Estimates, from a fitted model

For each compound: ML-estimated cell parameter c [Å]; ML-estimated Young's modulus [gigapascals]; ML-estimated volume per atom [Å³]
YP2Au2 (#139): 10.42, 100, 18.66
Rb6InSe4Cl (#186): 8.54, 22, 36.3
NaPb4P3O12 (#161): 13.63, 66, 14.40
LiSn4Os (#140): 9.39, 120, 20.4
HoCr6S8 (#148): 11.70, 110, 16.98
K4CuCl6 (R-3c): 14.27, 22, 27.2
YbMgF (#189): 7.09, 77, 19.29
Sr2La2FeCr2O12 (#166): 18.31, 110, 13.41
SrZn5Bi4 (P-3m1): 9.01, 37, 26.9
Cs2RhC2 (#164): 5.70, 34, 28.7
Sr2BrAs (R-3m): 25.53, 50, 32.8
RbLi3HfO4 (#88): 8.75, 90, 13.16
Ba2CoCu2As2O2 (I4/mmm): 20.61, 100, 18.13
Lu0.26Gd0.74TaO4 (#141): 9.16, 180, 12.64
CaCu2P2 (I4/mmm): 10.11, 130, 15.84
YbNi2Ge1.6Si0.4 (#139): 9.98, 120, 15.51
LaMnGe3 (I4mm): 9.08, 120, 19.58
CuAs12S12N4Cl (P31c): 10.95, 28, 23.6
Ba13B6N12H8 (#176): 8.50, 50, 18.62
Rb2ReH9 (P-62m): 5.73, 19, 13.62
CrGeO3 (#148): 14.61, 170, 11.28
La0.8Eu0.2Fe1.8As2 (#139): 13.18, 110, 18.70
ZrMn4B2P (#140): 8.68, 280, 11.16
LiGaSnO4 (#146): 10.78, 170, 10.82